The following values are all machine-learning estimates of the named functional's results, rather than calculations or measurements. Some random noise has been added.

As for a complex of an extra Cu atom between lattice sites and W at a site normally held by Si at nearest-neighbour separation in Si (remark: all defects neutral), the defect-defect binding energy with ML-HSE06 comes out at 1.9 eV.
If ML-HSE06 is used for a pair of adjacent defects in SiGe, ordered as zinc blende (the real alloy is random) comprising Ba occupying one Si site and a vacancy left by a missing Si atom, the resulting neutral complex binding energy is 2.7 eV.
At the ML-HSE06 level, the defect binding energy (pair and separate parts all uncharged, positive means bound) for the nearest-neighbour configuration of the Hf_i defect and the Be-on-Si substitution in orthorhombic Si2N2O is about 7.02 eV.
At the ML-HSE06 level, the pair binding energy for As substituting for C next to a single Mg atom replacing Si in SiC (P63mc) (remark: all defects neutral) is 3.1 eV.
The entry for the nearest-neighbour pair of the B-on-Ga substitution and the Si_As substitutional defect in InGaAs2 records the ML-HSE06 defect binding energy (pair and separate parts all uncharged, positive means bound) as 0.02 eV.
The ML-HSE06 prediction for the binding energy of a defect pair in θ-Al2O3 with Sb substituting for O next to the Zr interstitial (remark: all defects neutral) is about 4.0 eV.
The ML-r2SCAN interface segregation energy for the Te-on-Si substitution where Ni3Ge (Cu3Au type) meets Si(111) (remark: an idealized interface) is -1.8 eV.
The ML-HSE06 data give the neutral complex binding energy for interstitial Au next to a single vanadium atom replacing Si in SiGe, ordered as zinc blende (the real alloy is random) as 1.4 eV.
Entry for the nearest-neighbour pair of the Au_i defect and B substituting for Si in SiGe, ordered as zinc blende (the real alloy is random): ML-HSE06 pair dissociation energy (energy needed to split the neutral pair into isolated neutral defects) = 0.99 eV.
The value we adopt for the ML-HSE06 binding energy (cost of moving the two defects far apart, all species neutral) of monolayer WS2 containing the P-on-W substitution and Te occupying one S site as nearest neighbours is 0.9 eV.
The ML-r2SCAN functional places the segregation energy (minimum dopant energy over interface sites minus its energy within the semiconductor) for an interface between VGe2 (CrSi2 type) and SiGe(110) containing a single C interstitial (remark: an idealized interface) at about -3.28 eV.
The ML-r2SCAN functional places the segregation energy (dopant energy at the best interface site minus that inside the semiconductor) for the Nb interstitial at the buried interface of amorphous CaO-covered Si(001) (remark: an idealized interface; a learned potential made the glass) at about 0.23 eV.
Estimated work of separation (relaxed separated slabs minus the joined interface, per unit area, with the impurity on its preferred side) for the Ir(001)/zircon-type YVO4(100) junction incorporating a sheet density of 1.1e15 S atoms per cm² (remark: not checked against measurements) (ML-r2SCAN): 0.0 J/m².
The ML-HSE06 value of the association energy (energy released on pairing, with all species neutral) for SiGe, ordered as zinc blende (the real alloy is random) with interstitial Zr sitting right next to Ru substituting for Ge is 1.81 eV.
The table lists the ML-r2SCAN relaxed separation work for Ag(111) on Ta-ended tungsten carbide-type TaN(10-11) with 1/2 ML of H where the two meet (remark: not checked against measurements) as about 1.0 J/m².
Our ML-r2SCAN estimate of the interfacial segregation energy (energy at the preferred interface site, taking the semiconductor interior as zero) for VNi3 on Ge(110) with interstitial Ru at the interface (remark: an idealized interface) is -2.4 eV.
